Estimates, from a fitted model

For each compound: ML-estimated highest optical mode frequency [cm⁻¹]; ML-estimated atomic volume Ω [Å³]; ML-estimated Debye temperature θ_D [kelvins]; ML-estimated bulk modulus [GPa]; ML-estimated energy of formation [eV/atom]
LaY3(BO3)4, 1300, 11.6, 526, 150, -3.44
Al7Ca3O15, 850, 11.2, 714, 135, -3.44
AgSbP2S6, 540, 22, 218, 25.8, -0.29
WMgSr2S6, 460, 22, 278, 60, -1.51
FeAg0.2Co0.8O2, 610, 10.8, 424, 161, -1.40
GaNd3N [Pm-3m], 330, 24, 279, 78, -0.93
Ba2CdGe2O7, 830, 16.5, 327, 81, -2.42
Y2Fe16.9Ga0.1N3.1, 520, 12.4, 399, 148, -0.23
H17Rh17S2, 970, 8.7, 384, 185, -0.05
LaK3P2O8 [P-3], 1100, 14.9, 388, 56, -2.93
Cr2MnSc4RbC8, 940, 12.1, 553, 142, -0.42
Sb0.97O0.03, 200, 30, 200, 41.0, -0.05
Nd2SrGe2, 170, 29, 253, 54, -0.83
TbCuGe2 [P4/nmm], 240, 18.3, 329, 95, -0.62
W2FeKO8, 1000, 16.2, 271, 41.0, -2.12
AlC2Cs, 1400, 23, 242, 32.3, -0.01
H2PbCO3F, 2900, 11.2, 259, 42.1, -1.36
KNbGe3O9 [P-6c2], 980, 15.1, 396, 64, -2.19
InTiZrGdB7, 840, 11.0, 656, 178, -0.74
TeSnO3 [R-3], 690, 16.4, 272, 42.4, -1.38
Fe1.2Co0.8N0.721C0.159, 820, 10.0, 440, 204, -0.12
Na2Si4PtO11, 1100, 11.9, 487, 74, -2.57
AlDySi, 380, 19.5, 410, 89, -0.65
NbIrSe4, 300, 21, 209, 52, -0.67